Surrogate-model predictions

* gallium mononitride (GaN), Y_Ga–Si_N pair: surrogate hybrid DFT (HSE06) (remark: shallow levels aren't counted) charge-state transition level (5+/4+) referenced to the VBM 0.13 eV
* monoclinic hafnium(IV) oxide (No. 14), Sr_Hf–Re_Hf pair: ML-predicted hybrid DFT (HSE06) (remark: shallow levels aren't counted) charge-state transition level (0/-) referenced to the VBM 3.04 eV